Within ML-r²SCAN with HSE06's shift, a-ZrO2-TiO2-Nb2O5 (41.8 mol% TiO2 and 9.9 mol% Nb2O5, balance ZrO2) (remark: a learned potential made the glass; this method failed a lab check) is found to have an estimated Tauc gap of 4.21 eV.
Within ML-r²SCAN+rVV10, a-ZnO-WO3-GeO2 (25 mol% WO3 and 22 mol% GeO2, balance ZnO) (remark: a learned potential made the glass) is found to have a Young's modulus of 62 GPa.
AlGaN2(0001) covered by Sn4As3 was studied in ML-r²SCAN with HSE06 band edges (remark: this method failed a lab check), where its electron barrier equals 1.33 eV.
Within ML-DFT (r2SCAN), the (100) surface of BeHgSi2As4 (space group I-4) is found to have an ionization potential of 5.14 eV.
amorphous C70Si30 oxide was studied in an ML model of a learned potential, where its density equals 2.62 g/cm³.
Within ML-r²SCAN, quasi-harmonic to first order, tetragonal CaIrGe3 (space group No. 107) is found to have a mean linear thermal expansion at 300 K by r2SCAN of 11.9 10⁻⁶/K.
the Ti3C2Cl2–ML WS2 interface was studied in ML-r²SCAN+rVV10, where its unrelaxed work of separation equals 0.29 J/m².
Ia-3 In2O3(110) on R-3m YOF(0001) was studied in ML-r²SCAN+rVV10 (remark: this method failed a lab check), where its work of separation equals 1.07 J/m².
β-AlInxGa1−xO3 (x = 0.25)/β-(AlxGa1−x)2O3 (x = 0.75) (substrate: β-AlGaO3(001)) was studied in an ML model of a dielectric-dependent hybrid with spin–orbit coupling (remark: this method failed a lab check), where its electron barrier from the first layer into the second equals 0.86 eV.
Within an ML model of a learned potential, a-As22Si16Te62 is found to have a density of 4.86 g/cm³.
Within ML-r²SCAN+rVV10 with HSE06 band edges, ZnS(110) [F-43m] on top of Si(111) [Fd-3m] is found to have a valence offset (film less substrate) of -1.82 eV.
CaxPb1−xZrO3 (x = 0.5)/SrSnO3 (substrate: Ba0.5Sr0.5Zr0.75Hf0.25O3(001)) was studied in an ML model of a dielectric-dependent hybrid with spin–orbit coupling (remark: this method failed a lab check), where its electron barrier from the first layer into the second equals -1.91 eV.
Within ML-HSE06 on a learned potential's paths, Zr vacancy diffusion in cubic AlZr3Te4 (space group No. 221) (ion charge: 2, path: the easiest) is found to have a migration barrier of 1.38 eV.
amorphous Ti60Zn40 oxide was studied in ML-r²SCAN+rVV10 (remark: a learned potential made the glass), where its density equals 4.52 g/cm³.
Within an ML model of a learned potential, a-Si0.52Ta0.48OxNy (N/(N+O) = 0.22) is found to have a density of 4.88 g/cm³.
Within an ML model of a learned potential, a-Ge45Se55 is found to have a density of 4.56 g/cm³.